Values estimated by a neural network for real and hypothetical materials:

SrGeTe3 in P21/c; ML-r2SCAN+rVV10; effective hole mass: 0.7 m_0
AgAs2Ga3Se2 in P-4m2; ML-HSE06 with spin-orbit coupling where it matters, averaged at 300 K, over all directions; avg. m_h* at the HSE06 level: 0.6 m_0
Bi4CdF9Mg2O4 in Cc; an ML model of a calculation of effective masses (r2SCAN on HSE06's structure, without spin-orbit coupling); avg. m_h*: 8 m_0
C10H10N4O8U in P-1; ML-r2SCAN+rVV10; effective hole mass: 10 m_0
As4BeMgSn2 in I-4; ML-r2SCAN+rVV10; effective hole mass: 0.4 m_0
ordered AgAlTe0.5S1.5 in C2; ML-r2SCAN+rVV10; effective hole mass: 1.3 m_0
Au2BiCa4O13Ta in P63/mmc; ML-r2SCAN, averaged at 300 K, over all directions; avg. m_h*: 3.1 m_0
GdGeO11Rb3Sc4 in P21; ML-r2SCAN meta-GGA; effective hole mass: 4 m_0
BiFr2I6Na in Fm-3m; ML-r2SCAN+rVV10; effective hole mass: 1.5 m_0
AgPO3 (silver metaphosphate) in Ima2; ML-r2SCAN+rVV10; effective hole mass: 4 m_0
SrSe2 in C2/c; ML-r2SCAN+rVV10; effective hole mass: 0.9 m_0
AgGaSTe in Pc; ML-r2SCAN+rVV10; effective hole mass: 0.7 m_0